ML-HSE gives BiY2K3O6 [C2/m] an estimated direct band gap of 4.41 eV.